Estimates, from a fitted model

Each compound, then its ML-estimated energy of formation [eV atom⁻¹]
GdPt5 | -0.58
YbBi (No. 225) | -0.93
Ga4O8Zr | -2.59
NaErF4 | -4.00
H2ClO4 | -0.41
SbF5 | -2.26
Ag3B6ClO10 (No. 62) | -2.06
Al0.7728Ga0.0672Se | -1.02
Ta0.3W0.7B | -0.54
Na4Li2CeI3Cl6 | -2.00
K2BeCl4 (No. 148) | -2.11
YGe2 | -0.66
Co4Ga13 | -0.29
AlBV | -0.52
Rb2O5 | -0.81
Y2InSeBr7 | -1.77